Task: estimate the ML-HSE result for Tl$_3$HSe$_2$O$_8$ in C2/m.
Answer: estimated band-gap energy 4.65 eV

Task: estimate the ML-r²SCAN result for AlGaN$_2$ (10$\bar{1}$0) with a PdCu overlayer.
Answer: interfacial energy 1.83 J m-2

Q: What does ML-r²SCAN+rVV10 give for the IrO$_2$ (110) (rutile type)–Pb (001) interface (remark: this method failed a lab check)?
A: The work of separation (WoS) is 1.96 J m-2.

Q: What does ML-HSE06+SOC give for In$_{0.5625}$Al$_{0.3125}$Ga$_{0.125}$Sb/InAlSb (In content 68.75%), (001) orientation, at the in-plane lattice constant of In$_{0.6875}$Al$_{0.3125}$Sb (remark: this method failed a lab check)?
A: The ΔE$_c$ (In$_{0.6875}$Al$_{0.3125}$Sb relative to In$_{0.5625}$Al$_{0.3125}$Ga$_{0.125}$Sb) is 0.05 eV.

Q: What does ML-r²SCAN+rVV10 give for CuAg$_3$S$_2$ in R$\bar{3}$m (T = 300 K)?
A: The isotopically pure κ$_{ph}$ is 1.04 W/(m·K).

Q: What does ML-r²SCAN give for the (001) facet of AcKSiS$_4$ in P2$_1$/m (from the bulk band edges)?
A: The IP is 4.35 eV.

Task: estimate the ML-r²SCAN+rVV10 result for a-(TiO$_2$)$_{0.55}$(SiO$_2$)$_{0.34}$(MgO)$_{0.11}$ (remark: a learned potential made the glass).
Answer: density 3.20 g/cm^3

Task: estimate the ML model of the study of a defect (r²SCAN, against HSE06's band edges) result for boron substituting for nitrogen in TaZrN$_3$ in Pnma (remark: further charges may be stable).
Answer: E$_f$(defect) at E$_F$ = (E$_V$ + E$_C$)/2 for the most favorable chemical potentials 0.84 eV